# ML estimates for real and hypothetical materials

Calculations on RaAu [Pm-3m] with ML-DFT (r2SCAN) yield a mean linear thermal expansion at 300 K of 21.3 ppm/K.